crystal, symmetry, functional, birefringence at long wavelengths
PuCu2Rb2S4, #12, ML-r2SCAN shifted to the HSE06 gap, 0.7
NpIn2SrBr8, #146, ML-r2SCAN+rVV10 shifted to the HSE06 gap, 0.04
Al2Sr3Sb4, #62, ML-r2SCAN+rVV10 shifted to the HSE06 gap, 0.13
Pb3CdCs2S8, #160, ML-r2SCAN+rVV10 shifted to the HSE06 gap, 0.21
manganese(II) metasilicate (MnSiO3), #148, ML-r2SCAN+U shifted to the HSE06 gap, 0.011
K3Na3CaSnS5, P4/nmm, ML-r2SCAN+rVV10 shifted to the HSE06 gap, 0.07
Na2Rb2TeS, #99, ML-r2SCAN+rVV10 shifted to the HSE06 gap, 0.018
diyttrium tritelluride (Y2Te3), #62, ML-r2SCAN shifted to the HSE06 gap, 0.11
CaZn4Te5, #166, ML-r2SCAN+rVV10 shifted to the HSE06 gap, 0.07
YAg2HCl4, #123, ML-r2SCAN shifted to the HSE06 gap, 0.05
PbMnLaSrO6, #1, ML-r2SCAN+U shifted to the HSE06 gap, 0.11
Bi2RbCsO4, #5, ML-r2SCAN shifted to the HSE06 gap, 0.12
DyNbO4, C2/c, ML-r2SCAN shifted to the HSE06 gap, 0.11
K2ZrMoN4, I-4, ML-r2SCAN shifted to the HSE06 gap, 0.03
potassium pyrosulphate (K2S2O7), #15, ML-r2SCAN shifted to the HSE06 gap, 0.017
VRb2Te3O12, #166, ML-r2SCAN shifted to the HSE06 gap, 0.11